Machine-learning estimates (not simulated directly)

[ML-r²SCAN with HSE06 band edges] Gd6TeO12 in R-3, Pt substituting for Gd, under the most favorable growth conditions for the defect (remark: further charges may be stable): defect formation enthalpy with the Fermi energy at midgap = 2.18 eV
[ML-r2SCAN] Sc13Ta3C16 in Pm-3m, neutral missing C atom, C-rich growth conditions: formation energy E_f = -0.28 eV
[ML-r2SCAN] Zr3Zn5 in P4/mmm, neutral Zr vacancy, Zr-rich: formation energy E_f = 1.81 eV
[ML-r²SCAN, quasi-harmonic to first order] HfNbN in Cmmm: r²SCAN orientation-averaged coefficient of linear thermal expansion at room temperature = 5.5 10⁻⁶/K
[ML-r²SCAN+rVV10] BeTe(100)/ZnSiAs2(100) interface (remark: this method failed a lab check): work of separation = 1.15 J/m²
[ML-HSE06] CaY2ZrO6 in R3, missing O atom (remark: further charges may be stable): donor level (+/0) above E_v = 4.40 eV
[ML-r²SCAN with HSE06 band edges] Er2Pt on an AlN(0001) substrate (remark: this method failed a lab check; 4f levels left out): Schottky barrier height for electrons = 2.64 eV
[ML-r2SCAN] Ba2Au9Zn3 in C222: unscreened plasma frequency = 4.22 eV